Estimates from a network trained on simulations for known or invented materials

P-1 Nb2Se9(010) on Fd-3m MgAl2O4(110) by ML-r²SCAN+rVV10 with HSE06 band edges -> valence band lineup (film measured from the substrate) 2.7 eV